| compound | space group | case | functional | energy of formation [eV] |
|---|---|---|---|---|
| CuMg2GaTe4 | P-1 | neutral point defect V_{Te}, tellurium chemical potential at its upper limit | ML-r2SCAN+rVV10 | 2.78 |
| V5Zn2C3 | R-3m | neutral C vacancy, C-rich | ML-DFT-PBEsol | 2.04 |
| MgLa3N | Cmcm | neutral point defect V_{N}, nitrogen chemical potential at its upper limit | ML-DFT-r2SCAN | 3.50 |
| Fe3Co3Ge2 | Pmmm | neutral point defect V_{Ge}, germanium chemical potential at its upper limit | ML-DFT-r2SCAN | 1.86 |
| WTe3 | Fm-3m | neutral point defect V_{W}, tungsten chemical potential at its upper limit | ML-DFT-r2SCAN | -0.04 |
| Ag2GeSe2S | Cmc21 | neutral point defect V_{S}, sulfur chemical potential at its upper limit | ML-r2SCAN+rVV10 | 1.55 |
| CuSe | P42/m | neutral Se vacancy, Se-rich | ML-DFT-r2SCAN | 1.86 |
| Sr4CuAgN2 | Amm2 | neutral point defect V_{N}, nitrogen chemical potential at its upper limit | ML-DFT-r2SCAN | 1.09 |
| MgNb6N | P-1 | neutral point defect V_{N}, nitrogen chemical potential at its upper limit | ML-DFT-r2SCAN | 3.81 |
| ordered InTe0.25Se0.75 | P63/mmc | neutral point defect V_{Te}, tellurium chemical potential at its upper limit | ML-r2SCAN+rVV10 | 2.21 |
| Sr2Rh2Mn | Immm | neutral point defect V_{Sr}, strontium chemical potential at its upper limit | ML-DFT-r2SCAN | 2.14 |
| Ca2RhPtN | P4/mmm | neutral point defect V_{N}, nitrogen chemical potential at its upper limit | ML-DFT-r2SCAN | 2.63 |
| La6RhIr2N | R3 | neutral N vacancy, N-rich | ML-DFT-PBEsol | 2.72 |
| LaMgAl | P-62m | neutral point defect V_{Al}, aluminum chemical potential at its upper limit | ML-DFT-r2SCAN | 1.87 |
| SrAg3As2 | C2/m | neutral point defect V_{Sr}, strontium chemical potential at its upper limit | ML-DFT-r2SCAN | 3.71 |
| Rh5Os4O12 | C2/m | neutral point defect V_{O}, oxygen chemical potential at its upper limit | ML-DFT-r2SCAN | 3.35 |